SnAu8S6 (Pna21), 300 K by ML-r2SCAN+rVV10 => isotope-pure lattice thermal conductivity (LTC) 0.7 W/m-K
ZnAlSbS (R3m) by ML-r2SCAN+rVV10 => Tr(κ_L)/3 of the isotopically pure material at 300 K (BTE, r2SCAN functional) 8 W/m-K
RhMnLiO4 (P4122), 300 K by ML-r2SCAN+U => isotope-pure lattice thermal conductivity (LTC) 26 W/m-K
Ta2RbKCl12 (Cc), temperature: 300 by ML-r2SCAN+rVV10 => Tr(κ_L)/3 of the isotopically pure material at 300 K (BTE, r2SCAN functional) 0.32 W/m-K
MoPbO4 (P-1), 300 K by ML-r2SCAN => isotope-pure lattice thermal conductivity (LTC) 1.0 W/m-K
NaKTe (Pnma), 300 K by ML-r2SCAN+rVV10 => isotope-pure lattice thermal conductivity (LTC) 1.6 W/m-K
UCoLuO6 (P6322), temperature: 300 by ML-r2SCAN => Tr(κ_L)/3 of the isotopically pure material at 300 K (BTE, r2SCAN functional) 8 W/m-K
ScTl3Sb2Se6 (C2/m), temperature: 300 by ML-r2SCAN+rVV10 => Tr(κ_L)/3 of the isotopically pure material at 300 K (BTE, r2SCAN functional) 0.7 W/m-K
C10H12BrNO2 (P21), 300 K by ML-r2SCAN => isotope-pure lattice thermal conductivity (LTC) 1.2 W/m-K
CaThP2O8 (Pmmn), 300 K by ML-r2SCAN => isotope-pure lattice thermal conductivity (LTC) 2.5 W/m-K
HfZn4Cd7Te4O24 (Pmn21) by ML-r2SCAN => Tr(κ_L)/3 of the isotopically pure material at 300 K (BTE, r2SCAN functional) 1.9 W/m-K
BeZnSi2P4 (I-4), at 300 K by ML-r2SCAN => isotope-pure lattice thermal conductivity (LTC) 43 W/m-K